Task: estimate the ML-DFT (r2SCAN) result for a Zn2CuLi6(21-31) slab [R-3m].
Answer: work function 3.0 eV

Q: What does ML-DFT (r2SCAN) give for a CuSrSb(10-12) slab [P6_3/mmc]?
A: The work function is 3.3 eV.